Estimates, from a fitted model

# ML-estimated forbidden gap [electron-volts]; ML-estimated ion-clamped dielectric constant
BaZnSn0.05Ge0.95Se4 [Ama2], 2.5 5.7
Mn0.11Cd0.89Te, 1.7 7.3
NaYb(InS3)2, 1.7 5.9
KSb(AsO4)2, 3.9 2.88
K2NbAgSe4, 2.2 4.90
Tm0.7Lu0.3VO4, 3.6 4.00
Ga2Si3Te2Pb6O13, 2.5 5.0
Rb2KRh(CN)6 [P21/c], 6.2 2.38